Estimates only: a machine-learned model predicted what each named method would give, and no value below is a calculation or measurement. Some random noise has been added.

ML-r2SCAN interfacial dopant segregation energy for a single F interstitial at an interface site in the amorphous Al2O3/Si3Ge(001) stack (remark: an idealized interface; a learned potential made the glass): -2.4 eV.
At the ML-r2SCAN level, the interfacial segregation energy (energy at the preferred interface site, taking the semiconductor interior as zero) for a single S interstitial at the interface between amorphous Y0.8Al0.2O1.5 and Si(001) (remark: an idealized interface; a learned potential made the glass) is -2.57 eV.
We report the ML-r2SCAN segregation energy (dopant energy at the best interface site minus that inside the semiconductor) for Zn substituting for Si where amorphous Sc0.9Hf0.1O1.55 meets Si(001) (remark: an idealized interface; a learned potential made the glass) as 0.66 eV.
With ML-r2SCAN, the segregation energy for an interstitial Fe atom located at the Si(001)/TaB2 (AlB2 type) boundary (remark: an idealized interface) is -2.4 eV.
ML-r2SCAN predicts the interfacial segregation energy (energy at the preferred interface site, taking the semiconductor interior as zero) for a single vanadium interstitial in the interfacial region of HfZn2 (relaxed from COD 7221109)/Si(001) (remark: an idealized interface) to be -1.96 eV.
We report the ML-r2SCAN interface segregation energy (referenced to the dopant inside the semiconductor, negative if the best interface site attracts it) for a single Ti interstitial at the boundary between Si(110) and a film of Pd (fcc) (remark: an idealized interface) as -2.1 eV.
When one C atom in place of a host Si atom at the buried interface of amorphous SrO-covered SiGe(001) (remark: an idealized interface; a learned potential made the glass) is treated with ML-r2SCAN, the interfacial segregation energy is about -1.3 eV.
The segregation energy obtained with ML-r2SCAN for substitutional In where IrSn2 (relaxed from COD 9009019) meets Ge(110) (remark: an idealized interface) is -1.5 eV.
If ML-r2SCAN is used for the B interstitial at the interface between HfMo2 and Si(001) (remark: an idealized interface), the resulting dopant segregation energy is -3.4 eV.
The value we adopt for the ML-r2SCAN bulk-to-interface segregation energy of B at an interstitial site at the junction of PdGa and Si(111) (remark: an idealized interface) is about -2.4 eV.
System: F at an interstitial site at the interface of Ti5Si3 on Ge(110) (remark: an idealized interface); functional: ML-r2SCAN; minimum segregation energy (interface minus semiconductor interior, at the most favourable site): -1.9 eV.
Next is As on a host lattice site at the plane of contact between Cu and Si(001) (remark: an idealized interface), where ML-r2SCAN puts the solute segregation energy (energy with the dopant at its preferred interface site less that with it in the semiconductor) at -0.6 eV.
The table lists the ML-r2SCAN best-site segregation energy (interface minus semiconductor interior) for the TiPt8/Si(110) heterointerface hosting the Pt interstitial (remark: an idealized interface) as -2.5 eV.
Our ML-r2SCAN estimate of the best-site segregation energy for an extra C atom between lattice sites at the junction of Bi and Si(111) (remark: an idealized interface) is -0.65 eV.
ML-r2SCAN puts the segregation energy per atom (most stable interface position minus a position inside the semiconductor) for the Co interstitial at the interface that SiGe(001) forms with NbSi2 (remark: an idealized interface) at about -3.2 eV.
The entry for an interstitial H atom in the interfacial region of Ti/SiGe(001) (remark: an idealized interface) records the ML-r2SCAN segregation energy (minimum dopant energy over interface sites minus its energy within the semiconductor) as -1.4 eV.
ML-r2SCAN predicts the bulk-to-interface transfer energy (dopant energy at the best interface site minus that in the semiconductor) for the Ta interstitial at the Ti3Ga/Si(111) interface (remark: an idealized interface) to be -3.3 eV.
